Surrogate-model predictions

Within surrogate HSE06, the Na-on-Zn substitution directly beside one C atom in an interstitial position in zincite (ZnO) is found to have a defect-pair binding energy for Na_Zn(-1) + C_i(+2) → Na_Zn–C_i(+1) of 1.5 eV.
The Nb_Ga-Ti_Ga pair in β-Ga2O3 (C2/m) was studied in estimated HSE06, where its binding energy (positive if they attract) (between neutral defects) equals 0.03 eV.
Within ML-estimated HSE, an interstitial vanadium atom paired with a Ge substitutional on Al in wurtzite aluminum nitride (P6₃mc) is found to have an association energy (Ge(Al) (q = -1) + vanadiumᵢ (q = 0) -> (Ge(Al)–vanadiumᵢ) (q = -1), positive = bound) of 1.4 eV.
Within ML-HSE06, Sb on Si's site next to interstitial Co in orthorhombic Si2N2O (remark: shallow levels aren't counted) is found to have a -1/-2 charge-state transition energy above the VBM of 5.39 eV.
A Si_Hf substitution next to interstitial Mn in monoclinic HfO2 (P21/c) was studied in ML-predicted HSE06, where its binding energy for E_F pinned at mid-gap equals 1.54 eV.
The Fe interstitial adjacent to F at an interstitial site in Hf0.5Zr0.5O2 in hafnia's polar orthorhombic form, with Hf and Zr in alternate (001) planes was studied in ML-predicted HSE06, where its energy released by the reaction F_i(0) + Fe_i(+3) → F_i–Fe_i(+3) equals 0.62 eV.
Within ML-predicted HSE06, carbon replacing a germanium atom paired with antimony at a germanium site in germanium is found to have a neutral binding energy of 0.06 eV.
Within ML-DFT-HSE06, Ga at a substitutional site paired with vanadium at an interstitial site in diamond cubic Si (Fd-3m, No. 227) (remark: shallow levels aren't counted) is found to have a transition level above valence band (+1/0) of 0.88 eV.
Within ML-predicted HSE06, Sb on C's site next to Sc on Si's site in 4H-SiC is found to have a complex binding energy for total charge +2 of 1.26 eV.
Within surrogate HSE06, N replacing a B atom next to Sn in place of one B atom in bulk hexagonal BN (remark: shallow levels aren't counted) is found to have a transition level above valence band (-1/-2) of 5.39 eV.
Within ML-HSE06, Mg occupying one Al site as a nearest neighbour of a single Be atom replacing La in rhombohedral LaAlO3 (R-3c) (remark: shallow levels aren't counted) is found to have a +3/+2 level below the conduction band minimum of 5.3 eV.
C on Ga's site next to Na on Ga's site in zinc-blende GaAs was studied in estimated HSE06, where its fixed-charge binding energy for C_Ga(+1) + Na_Ga(-1) → C_Ga–Na_Ga(0) equals 1.01 eV.
Ta interstitial carrying total charge 0 in ZnTe (F-43m) (zinc-blende) was studied in surrogate HSE06, where its migration barrier equals 1.48 eV.
Within ML-r2SCAN, vacancy-assisted S on O sites (with V_O) with charge 0 in SnO (P4/nmm) (tetragonal) is found to have a kinetic barrier to long-range diffusion of 2.51 eV.
Hf replacing a Ga atom next to a La_Ga substitution in crystalline InGaZnO4, with Ga and Zn ordered in rows was studied in estimated HSE06, where its binding energy with the Fermi level at the conduction band's bottom equals 0.2 eV.
A nearest-neighbor pair of a K interstitial and Al on the C site in diamond (C) was studied in estimated HSE06, where its reaction energy gain for Al_C(0) + K_i(+1) → Al_C–K_i(+1) equals 0.85 eV.